Source of all values: a machine-learned model estimating the named method's output, not calculations or measurements. Some random noise has been added.

The table lists the ML-predicted r2SCAN segregation energy per atom (most stable interface position minus a position inside the semiconductor) for Bi on a host lattice site located at the SiGe(110)/LaGe boundary (remark: an idealized interface) as -1.89 eV.
The complex binding energy (sum of the two neutral formation energies minus that of the neutral pair) that ML-predicted HSE06 assigns to a single Mg atom replacing Al adjacent to Ba on the Al sublattice in Al2O3 (C2/m) is 0.3 eV.
When Bi at a site normally held by Mg next to Ag at an interstitial site in MgO (Fm-3m) is treated with ML-predicted HSE06, the association energy (energy released on pairing, with all species neutral) is about 1.3 eV.
In the case of a substitutional Hf atom directly beside one Co atom in place of a host Si atom in Si, the defect binding energy (pair and separate parts all uncharged, positive means bound) from ML-predicted HSE06 is 1.7 eV.
ML-predicted HSE06 pair binding strength (energy by which the neutral pair lies below its separate neutral constituents) for one Ni atom in place of a host Al atom as a nearest neighbour of Mo at an interstitial site in θ-Al2O3: about 3.6 eV.
The ML-predicted r2SCAN data give the best-site segregation energy for the Ni_i defect at an interface site in the Rh2Si/Si(110) stack (remark: an idealized interface) as about -1.7 eV.
For an interstitial Ru atom held at a vacant site bordered by three B in substitutional positions in silicon, the attachment energy (one extra neutral interstitial joining a neutral cluster, positive if bound) expected from ML-predicted HSE06 is 3.9 eV.
Question: For a dopant-vacancy complex of composition BiGa3V in germanium, what is the total neutral-cluster binding energy in ML-predicted HSE06? Answer: 3.5 eV.
Turning to interstitial Sc sitting between the amorphous Y2O3 film and the Si(001) surface (remark: an idealized interface; a learned potential made the glass), the ML-predicted r2SCAN segregation energy per dopant atom amounts to -3.13 eV.
For a system consisting of a single Cr interstitial at the interface that Si(001) forms with Zr2Cu (relaxed from COD 1524981) (remark: an idealized interface), the ML-predicted r2SCAN interface segregation energy (lowest-energy interface site minus semiconductor bulk site) is -2.0 eV.
If ML-predicted r2SCAN is used for an interface between LaB6 (relaxed from COD 2104747) and Si(001) containing a single Zr interstitial (remark: an idealized interface), the resulting dopant segregation energy (positive if the dopant prefers the semiconductor interior to every interface site) is about -2.5 eV.
ML-predicted r2SCAN predicts the segregation energy (negative when the best interface site is more stable than a site inside the semiconductor) for the Zn-on-Si substitution at the interface that SiGe(110) forms with Cd (remark: an idealized interface) to be -1.1 eV.
In this work, the pair binding energy (energy of the isolated neutral defects minus that of the neutral pair) for a complex of Mn occupying one Si site and interstitial Cu at nearest-neighbour separation in Si at the ML-predicted HSE06 level is 1.6 eV.
Within the ML-predicted r2SCAN approximation, the minimum segregation energy (interface minus semiconductor interior, at the most favourable site) for an interface between amorphous Y0.6B0.4O1.5 and Si(001) containing a single Sb atom replacing Si (remark: an idealized interface; a learned potential made the glass) takes the value about -0.2 eV.
According to ML-predicted r2SCAN, the interface segregation energy (lowest-energy interface site minus semiconductor bulk site) for a single Zr interstitial at the buried interface of Y2In-covered Si(111) (remark: an idealized interface) equals -2.3 eV.
